orthorhombic Ag2YF5 [Immm, No. 71] | ML-r²SCAN+U and HSE06 | band center of the strongest IR absorption 336 cm^-1
orthorhombic YV2O5 [Pbam, No. 55] | ML-r²SCAN+U and HSE06 | band center of the strongest IR absorption 477 cm^-1
rhombohedral Ca3AsP [R3m, No. 160] | ML-r²SCAN+rVV10 and r²SCAN | band center of the strongest IR absorption 259 cm^-1
monoclinic Rb3SnS3 [C2/m, No. 12] | ML-r²SCAN+rVV10 and r²SCAN | band center of the strongest IR absorption 313 cm^-1